ML-r2SCAN meta-GGA predicts that Hf2TiN4 [P21/c, monoclinic] has a bulk modulus K of 230 GPa.
ML-r2SCAN meta-GGA gives Hf3Tl2Te4S2 [C2/m, monoclinic] a bulk modulus K of 31.6 GPa.
ML-DFT (PBEsol) gives Nb3Au4 [I4/mmm] a bulk modulus K of 193 GPa.
ML-DFT (PBEsol) gives SrNiCuGe2 [P4/nmm, tetragonal] a bulk modulus K of 93 GPa.